Surrogate-model predictions

Crystal; Theory; Remark; Work of separation W_sep [J m⁻²]
tetragonal Ta2Se (001)/cubic SrO (100); ML-predicted r2SCAN+rVV10; this method failed a lab check: work of separation; 0.4
C2/m BaBiO3(10-1) on Fm-3m NaI(110); ML-predicted r2SCAN+rVV10; -; 0.6
CsCl-type YbPd (111)/hexagonal Hf5Al3N (0001); ML-predicted r2SCAN+rVV10; -; 3.9
hexagonal VB2 (10-12)/fcc Pt (100); ML-predicted r2SCAN+rVV10; -; 5
I-4 BAsO4(100) on Im-3 IrSb3(110); ML-predicted r2SCAN+rVV10; -; 0.6
orthorhombic Sn2S3 (001)/orthorhombic Li2PdO2 (001); ML-predicted r2SCAN+rVV10; -; 0.4
cubic Laves phase NdPt2 (111)/tetragonal CuAu (101); ML-predicted r2SCAN+rVV10; -; 2.8
cubic ScAl3 (110)/α-Ta (110); ML-predicted r2SCAN+rVV10; -; 3.5